# Neural-network predictions for real and hypothetical materials

Sc2Te3 (#15) was studied in ML-r2SCAN (remark: without LO-TO splitting), where its highest-frequency Γ mode without LO–TO splitting equals 252 1/cm.

LiYbW2O8 (#13) was studied in ML-r2SCAN (remark: without LO-TO splitting), where its highest-frequency Γ mode without LO–TO splitting equals 928 1/cm.

Within ML-r2SCAN, FeAl2Si2 (#12) (remark: without LO-TO splitting) is found to have a highest-frequency Γ mode without LO–TO splitting of 463 1/cm.

Ni2OSe (#36) was studied in ML-r2SCAN (remark: without LO-TO splitting), where its highest-frequency Γ mode without LO–TO splitting equals 541 1/cm.

Li3LuN2 (Ia-3) was studied in ML-r2SCAN (remark: without LO-TO splitting), where its highest-frequency Γ mode without LO–TO splitting equals 696 1/cm.

Cu2CoScO5 (Pc) was studied in ML-r2SCAN+U (remark: without LO-TO splitting), where its highest-frequency Γ mode without LO–TO splitting equals 653 1/cm.

SrCdFe4O8 (#12) was studied in ML-r2SCAN+U (remark: without LO-TO splitting), where its highest-frequency Γ mode without LO–TO splitting equals 776 1/cm.

Sb2O5 (#198) was studied in ML-HSE06 (remark: without LO-TO splitting), where its highest-frequency Γ mode without LO–TO splitting equals 906 1/cm.